A fitted model's guesses for real and hypothetical materials (not simulated directly)

When Hg₃SnCl₈ (mercury tin chloride) in I4/mmm is calculated with ML-HSE06 hybrid DFT, the predicted SOC-corrected band gap is 3.0 eV.
We ran ML-HSE06 hybrid DFT on AgCF₂P₃ in Pbcm and found that its predicted SOC-corrected band gap is 2.8 eV.
We ran ML-HSE06 hybrid DFT on Ag₉Sn₅Te₄P₃Se₁₃ in Pmm2 and found that its predicted SOC-corrected band gap is 0.6 eV.
When TiRuO₄ (titanium ruthenium oxide) in P4₂/mnm is calculated with ML-HSE06 hybrid DFT, the predicted SOC-corrected band gap is 1.5 eV.
We ran ML-HSE06 hybrid DFT on Au₂GeTe₂ in P2₁/c and found that its predicted SOC-corrected band gap is 0.6 eV.
When Ra₄Nd₂Ti₃Nb₂O₁₈ in R3̄m is calculated with ML-HSE06 hybrid DFT (remark: 4f levels left out), the predicted SOC-corrected band gap is 3.8 eV.
When SmAgTe₂ (samarium silver telluride) in P4̄2₁m is calculated with ML-HSE06 hybrid DFT (remark: 4f levels left out), the predicted SOC-corrected band gap is 1.3 eV.
When Ca₄PdS₃ (calcium palladium sulfide) in R3̄m is calculated with ML-HSE06 hybrid DFT, the predicted SOC-corrected band gap is 1.1 eV.
We ran ML-r2SCAN meta-GGA on Tl2Mn2AsSe4 in C2/m and found that its predicted SOC-corrected band gap is 0.0 eV.
When In₂Ta₂O₅ (indium tantalum oxide) in P2₁/c is calculated with ML-r2SCAN meta-GGA, the predicted SOC-corrected band gap is 0.0 eV.
When Ga₂Te₂BrCl in Cm is calculated with ML-r²SCAN+rVV10, the predicted SOC-corrected band gap is 1.7 eV.
When C12H10BrTaO in P-1 is calculated with ML-HSE06 hybrid DFT, the predicted SOC-corrected band gap is 3.3 eV.